compound & symmetry & system & theory & remark & result \\
\hline
La4Ti2SnO12 & P-1 & - & ML-DFT-r2SCAN & - & bulk modulus 145 GPa \\
NaHSeO4 (sodium hydrogen selenate) & P21/c & - & ML-DFT-r2SCAN & - & bulk modulus 28 GPa \\
a-(Zr0.85Ti0.1Hf0.05)O2 & - & - & ML-r2SCAN+rVV10 & a learned potential made the glass & Young's modulus 140 GPa \\
ZnSnO3 (zinc metastannate) & R3c & zinc-site lithium (LiZn) & ML-DD-RSH-CAM & further charges may be stable & (0/−) acceptor level above the valence band 1.7 eV \\
Al0.8125In0.1875Sb–Ga0.9375In0.0625Sb heterointerface, (110) orientation, at the in-plane lattice constant of Zn0.5Mg0.5Te & - & - & ML-HSE06 + spin-orbit coupling & this method failed a lab check & hole barrier from In0.1875Al0.8125Sb into In0.0625Ga0.9375Sb -0.4 eV \\
monolayer WSe2 on In(101) & - & - & ML-r2SCAN+rVV10 with HSE06 band edges & this method failed a lab check & n-type SBH 0.5 eV \\
Y2Mo4O15 & P21/c & molybdenum-site niobium (NbMo) & ML-r2SCAN with HSE06 band edges & further charges may be stable & (0/−) acceptor level above the valence band 1.6 eV \\
CaAgZnAl & F-43m & (310) surface plane & an ML model of the study of adsorption in HSE06+D4 (starting from r2SCAN+rVV10's structures) & - & CO adsorption energy (HSE06+D4) -1.1 eV \\
Ca13Al14 & C2/m & neutral aluminum monovacancy (VAl), at the Al-rich extreme & ML-DFT-r2SCAN & - & formation energy 1.0 eV \\
NaCa3ZrOsO8 & P1 & - & ML-DFT-r2SCAN & - & hole effective mass 9 m_e \\
amorphous Ta62In38 oxide & - & - & ML-r2SCAN+rVV10 & a learned potential made the glass & Young's modulus 98 GPa \\
a-Ta-Bi-Si-La-O (cation ratio Ta:Bi:Si:La = 47:32:12:9) & - & - & ML-DFT-r2SCAN & a learned potential made the glass & total dielectric constant (electronic + ionic) 20 \\
6H-SiC(0001)–niobium diboride interface & - & - & ML-r2SCAN with HSE06 band edges & this method failed a lab check & n-type SBH 0.1 eV \\
Pu5V7AsS12 & I4/m & - & ML-DFT (LDA) & - & estimated band-gap energy 0.0 eV \\
Ti2CrHg & Fm-3m & - & ML-DFT-r2SCAN & - & intrinsic resistivity at 300 K 33 μΩ-cm \\
Mn2CeNpN4 & C2/c & - & ML-DFT-r2SCAN & - & average electron effective mass 4 m_e \\
Fm-3m Rh(110) on C2/m NiPS3(001) & - & - & ML-r2SCAN+rVV10 with HSE06 band edges & this method failed a lab check & n-type SBH 1.2 eV \\
amorphous gallium-silver-tellurium-selenium (33 at.% Ga, 9 at.% Ag, 46 at.% Te and 12 at.% Se) & - & - & ML-r2SCAN+rVV10 & a learned potential made the glass & Young's modulus 33 GPa \\
CaInMoF6 & P-31c & - & ML-r2SCAN+U and HSE06 & - & high-frequency dielectric constant ε_∞ 2.5 \\
tin(100) coating on hafnium silicate (100) (zircon structure) & - & - & ML-r2SCAN+rVV10 & this method failed a lab check & ideal work of separation (W_sep) 0.5 J/m^2 \\
Hf4Al3 & P6/mmm & - & ML-DFT-r2SCAN & without LO-TO splitting & maximum zone-center phonon frequency (no LO-TO splitting) 389 1/cm \\
AgGaI4 & I-4 & - & ML-r2SCAN+rVV10 & - & average electron effective mass 0.8 m_e \\
GaSi2As & I-42d & - & ML-DD-r2SCANH with spin-orbit coupling & - & estimated band-gap energy 1.3 eV \\
Na2HgSe2 & C2/m & neutral selenium monovacancy (VSe), at the Se-rich extreme & ML-r2SCAN+rVV10 & - & formation energy 1.6 eV \\
CrCo5Ir6 & Immm & (112) surface & ML-DFT-r2SCAN & - & work function Φ 5.0 eV \\
ML platinum ditelluride supported on osmium(0001) & - & - & ML-r2SCAN+rVV10 with HSE06 band edges & this method failed a lab check & n-type SBH 1.0 eV \\
tetragonal MnIr(101)/monoclinic nickel phosphorus trisulfide (001) Schottky contact & - & - & ML-r2SCAN+rVV10 with HSE06 band edges & this method failed a lab check & n-type SBH 1.2 eV \\
Mg5Zn2Cu5Pd5Pt3 & F-43m & (100) surface plane & an ML model of the study of adsorption in HSE06 (starting from r2SCAN's structures) & - & energy of adsorption of CO from the Heyd–Scuseria–Ernzerhof (HSE06) functional -1.4 eV \\
Ba2Lu3AgGe4 & P-4m2 & neutral silver monovacancy (VAg), at the Ag-rich extreme & ML-DFT-r2SCAN & - & formation energy 0.8 eV \\
ordered Hf1.5Ti0.5Se3 & P2/c & - & ML-r2SCAN+rVV10 & - & formation energy per atom -1.4 eV atom⁻¹ \\
CdS0.25Se0.4375Te0.3125/In0.625Al0.375P on InP(001) & - & - & ML-HSE06 + spin-orbit coupling & this method failed a lab check & electron barrier from CdS0.25Se0.4375Te0.3125 into In0.625Al0.375P 0.8 eV \\
Tb2NdSi2Ni3B & P2/m & (21-1) surface & ML-DFT-r2SCAN & - & work function Φ 3.6 eV \\